A fitted model's guesses for materials that may not exist (not calculations):

Q: What does ML-r²SCAN give for a neutral O vacancy in CdIr2O4 (space group Pnma) (O-rich)?
A: The formation energy is 2.9 eV.

Q: What does ML-r²SCAN give for a neutral O vacancy in SrB2S3O13 (space group Pnma) (O-rich)?
A: The formation energy is 2.5 eV.

Task: estimate the ML-r²SCAN result for a neutral Sr monovacancy in Sr4Po2TeS (space group I4mm) (Sr-rich).
Answer: formation energy 5.4 eV

Q: What does ML-r²SCANh give for a neutral O monovacancy in PaInO4 (space group P2/c) (O-rich)?
A: The formation energy is 4.7 eV.

Task: estimate the ML-r²SCAN result for a neutral Cu monovacancy in Cu12Sb4Se13 (space group I-43m) (Cu-rich).
Answer: formation energy 0.3 eV

Task: estimate the ML-r²SCAN+rVV10 result for a neutral Sb monovacancy in YSb3S6 (space group P21/m) (Sb-rich).
Answer: formation energy 2.0 eV

Task: estimate the ML-r²SCAN result for a neutral Se monovacancy in Sc4Rb2Se7 (space group P21/m) (Se-rich).
Answer: formation energy 3.9 eV

Task: estimate the ML-r²SCAN result for a neutral Ni monovacancy in NiNb4Ge (space group I422) (Ni-rich).
Answer: formation energy 2.5 eV